{"compound": "amorphous Sb39Mg48S13", "method": "ML-r²SCAN+rVV10", "remark": "a learned potential made the glass", "mean bond length [Å]": 2.77}
{"compound": "amorphous phosphorus silicon lanthanum oxide (Si/(P+Si+La) = 0.2, La/(P+Si+La) = 0.07)", "method": "ML-r²SCAN+rVV10", "remark": "a learned potential made the glass", "mean bond length [Å]": 1.69}
{"compound": "a-Hf-N-O (43 at.% N and 5 at.% O, balance Hf, ρ = 2.537 g/cm³)", "method": "ML-r²SCAN+rVV10", "remark": "a learned potential made the glass", "mean bond length [Å]": 2.18}
{"compound": "a-SbS₉", "method": "ML-r²SCAN+rVV10", "remark": "a learned potential made the glass", "mean bond length [Å]": 2.19}
{"compound": "a-SrHfSiAlON (13.1 at.% Sr, 11.1 at.% Hf, 10.2 at.% Si, 6.6 at.% Al, 46.1 at.% O and 13 at.% N)", "method": "ML-r²SCAN+rVV10", "remark": "a learned potential made the glass", "mean bond length [Å]": 2.19}
{"compound": "a-HfAlBTaON (11.7 at.% Hf, 9.7 at.% Al, 9.3 at.% B, 8.2 at.% Ta, 38.5 at.% O and 22.6 at.% N)", "method": "ML-r²SCAN+rVV10", "remark": "a learned potential made the glass", "mean bond length [Å]": 1.93}
{"compound": "amorphous Hf40Ba37La15Ti8 oxide", "method": "ML-r²SCAN+rVV10", "remark": "a learned potential made the glass", "mean bond length [Å]": 2.41}
{"compound": "amorphous Hf92Al8 oxide", "method": "ML-r²SCAN+rVV10", "remark": "a learned potential made the glass", "mean bond length [Å]": 2.09}